Estimated by a model fitted to DFT

monoclinic CuAl(11-2)/fcc Ni(111) interface; surrogate r2SCAN+rVV10; work of separation W_sep 3.76 J m-2
Hf(0001)/ZnGa₂O₄(001) (spinel type); surrogate r2SCAN+rVV10 (remark: this method failed a lab check: a work of adhesion's change between two substrates); work of separation W_sep 3.17 J m-2
tetragonal PtS(101)/cubic Sc₄C₃(110) interface; surrogate r2SCAN+rVV10; work of separation W_sep 2.84 J m-2
P63/mmc Sc2O2S(0001) on F-43m CdS(100); surrogate r2SCAN+rVV10; work of separation W_sep 0.37 J m-2
cubic RuAl(100)/trigonal Ti₂O(10-10) interface; surrogate r2SCAN+rVV10; work of separation W_sep 6.81 J m-2
MAX-phase V₂GaC(0001)/hexagonal BeO(10-10) interface; surrogate r2SCAN+rVV10 (remark: this method failed a lab check: work of separation); work of separation W_sep 1.49 J m-2
Au(001) on PbF2(111) (fluorite structure); surrogate r2SCAN+rVV10 (remark: this method failed a lab check: a work of adhesion's change between two substrates); work of separation W_sep 0.61 J m-2
P63/mmc LaSeF(10-10) on Pm-3m BaZrO3(100); surrogate r2SCAN+rVV10; work of separation W_sep 0.91 J m-2
cubic PbS(110)/hexagonal LiO(11-20) interface; surrogate r2SCAN+rVV10; work of separation W_sep 0.76 J m-2
hexagonal NbAu₂(10-10)/α-Mg₃Sb₂(01-11) interface; surrogate r2SCAN+rVV10 (remark: this method failed a lab check: work of separation); work of separation W_sep 2.05 J m-2
δ-Ni₂Si(100)/cubic BeSe(100) interface; surrogate r2SCAN+rVV10 (remark: this method failed a lab check: work of separation); work of separation W_sep 1.9 J m-2
Pnma NiSi(111) on Fm-3m Pb(111); surrogate r2SCAN+rVV10; work of separation W_sep 2.07 J m-2